Learned estimates of DFT results for materials that may not exist (not simulated directly)

* hexagonal P2S3 (diphosphorus trisulfide) in P6, vanadium at the S position, growth conditions most conducive to defect formation: ML-r2SCAN with HSE06 band edges (remark: further charges may be stable) formation energy with Fermi level in mid gap 3.30 eV
* tetragonal ZnLaAsO in P4/nmm, point defect Li_Zn, growth conditions most conducive to defect formation: ML-r2SCAN with HSE06 band edges (remark: further charges may be stable) formation energy with Fermi level in mid gap -0.53 eV
* rhombohedral HfPb2O4 in R-3m, point defect F_O, growth conditions most conducive to defect formation: ML-r2SCAN with HSE06 band edges (remark: further charges may be stable) formation energy with Fermi level in mid gap -0.08 eV
* olivine-type Ca2GeS4, point defect Al_Ge: an ML model of the study of a defect (r2SCAN, against HSE06's band edges, with one trapped carrier's self-interaction removed) (remark: further charges may be stable) defect's formation energy in mid-gap, under the growth that favours it 0.13 eV
* Y3CuGeSe7 in P63, N on Se's site, in the growth that favours it most: ML-r2SCAN with HSE06 band edges (remark: further charges may be stable) formation energy with Fermi level in mid gap 2.23 eV
* orthorhombic GaLu3Te6 in Cmc2_1, point defect Te_i, growth conditions most conducive to defect formation: ML-r2SCAN+rVV10 with HSE06 band edges (remark: further charges may be stable) formation energy with Fermi level in mid gap 1.67 eV
* CsAsSe2 in Pbca, Sn on As's site, in the growth that favours it most: ML-r2SCAN+rVV10 with HSE06 band edges (remark: further charges may be stable) formation energy with Fermi level in mid gap 0.73 eV
* orthorhombic La2SiO4Te in Pbcm, point defect Ce_La: an ML model of the study of a defect (r2SCAN, against HSE06's band edges, with one trapped carrier's self-interaction removed) (remark: further charges may be stable) defect's formation energy in mid-gap, under the growth that favours it 0.29 eV